ML-r2SCAN predicts that Zr3Cu10AgPd3 (space group Pmmm) has an intraband plasma frequency of 3.52 eV.

ML-r2SCAN predicts that AgB<sub>2</sub>Rh (space group P4/mmm) has a shear modulus G of 61 GPa.

ML-HSE06 gives the (10-14) surface of SmY3Ti4O14 (space group R-3m) (from the bulk band edges) (remark: 4f levels left out) an E<sub>vac</sub> − E<sub>VBM</sub> of 7.22 eV.

ML-HSE06 gives a-Al<sub>0.51</sub>Mg<sub>0.35</sub>Sc<sub>0.14</sub>O<sub>1.325</sub> (remark: a learned potential made the glass) an estimated E<sub>g</sub> including tail states of 5.00 eV.